| formula | space group | method | long-wavelength refractive index |
|---|---|---|---|
| Rb₅Be₂Al₂TcO₁₁ | #2 | ML-r2SCAN shifted to the HSE06 gap | 1.79 |